Crystal & Space group & System & Theory & Remark & Trap level E$_{t}$ − E$_{v}$ (0/-1) [eV] \\
\hline
LiC$_{3}$O$_{4}$N$_{3}$ & P$\bar{4}$2c & N-site vacancy & ML-r2SCAN with HSE06 band edges & further charges may be stable & 2.20 \\
Al$_{2}$GaSb$_{3}$ & Cc & Si replacing Sb & ML-r2SCAN+rVV10 with HSE06 band edges & further charges may be stable & 0.01 \\
W$_{3}$Nb$_{2}$S$_{16}$ & P$\bar{1}$ & Nb-site vacancy & ML-HSE06 hybrid DFT & further charges may be stable & 0.65 \\
In$_{2}$Cu$_{2}$Se$_{3}$S & C2 & As replacing S & ML-r2SCAN with HSE06 band edges & further charges may be stable & 0.33 \\